# Properties predicted by machine learning for known or invented materials (not first-principles results)

We ran ML-r2SCAN+rVV10 on InRhCl6 (space group C2) and found that its crystal binding energy relative to isolated atoms is 3.25 eV/atom. When monoclinic Al28Ga4Hg7O (space group C2/m, monoclinic) is calculated with ML-r²SCAN, the crystal binding energy relative to isolated atoms is 2.93 eV/atom.